Neural-network predictions for real and hypothetical materials (not calculations):

monoclinic Cr₁₁Na₃S₁₈ in C2/m
functional: ML-r2SCAN
elastic constant (C13): 37 GPa

hexagonal AgPrSe₂ in P6₃/mmc
functional: ML-r2SCAN+rVV10
universal anisotropy index: 2.31

Sr5OSe4 in I4
functional: ML-r2SCAN+rVV10 and r2SCAN
largest clamped film e31f: 0.213 C/m²

tetragonal CaF₄Zn in I4₁/amd
functional: ML-r2SCAN
predicted least direct gap with spin-orbit coupling: 5.79 eV